Machine-learning estimates, not calculations

According to estimated r2SCAN+rVV10, a Nb (111)/Rh (111) stack has a separation work of 4.87 J/m2.

At the estimated r2SCAN+rVV10 level, Ni(001) on W-ended WC(0001) (tungsten carbide structure) (remark: this method has passed no lab check, and failed one on pairs that react) shows an ideal work of separation (W_sep) of 5.71 J/m2.

At the estimated r2SCAN+rVV10 level, Rh (111)/Ca-terminated CaSnO₃ (010) (remark: this method failed a lab check: a work of adhesion's change between two substrates) shows an ideal work of separation (W_sep) of 1.27 J/m2.

According to estimated r2SCAN+rVV10, a Ni (111)/BaZrO₃ (100) stack (remark: this method failed a lab check: work of separation) has a separation work of 1.25 J/m2.

At the estimated r2SCAN+rVV10 level, an InSb (100)/YF₃ (010) stack shows a separation work of 0.27 J/m2.

At the estimated r2SCAN+rVV10 level, a TbNiSb (110)/KSmS₂ (101̄4) stack shows a separation work of 0.89 J/m2.

At the estimated r2SCAN+rVV10 level, Fm-3m GeTe(110) on Cmce Ba2PdF6(100) shows a separation work of 0.31 J/m2.

At the estimated r2SCAN+rVV10 level, a DyH₂ (111)/SrSn₂As₂ (0001) stack shows a separation work of 0.84 J/m2.